Surrogate-model predictions

compound, functional, remark, work of separation [J/m²]
Pd2B(101)/Cr2AlC(0001), surrogate r²SCAN+rVV10, -, 4.53
I4/mmm Sr4As2O(001) on Fm-3m Rb2Se(110), surrogate r²SCAN+rVV10, -, 0.48
CoSn(20-21)/Hf(10-11), surrogate r²SCAN+rVV10, -, 3.49
Cu(100)/Cs2TeCl6(100), surrogate r²SCAN+rVV10, this method failed a lab check: work of separation, 0.35
CaZn2As2(0001)/MgO2H2(0001), surrogate r²SCAN+rVV10, -, 0.37
AlInAs2(100) [zincblende (110)]/As2S3(010), surrogate r²SCAN+rVV10, -, 0.46
WTe2(001)/Ru(10-10), surrogate r²SCAN+rVV10, -, 1.66
LaS(100)/YGe3(010), surrogate r²SCAN+rVV10, -, 1.63
K(110)/NbIr(110), surrogate r²SCAN+rVV10, -, 1.04
P4/nmm AgLaOS(001) on Pm-3m KMgF3(100), surrogate r²SCAN+rVV10, -, 0.72
Co2FeGa(111)/Bi(0001), surrogate r²SCAN+rVV10, -, 1.81
TaSi2(10-11)/ZrTe(11-20), surrogate r²SCAN+rVV10, -, 2.06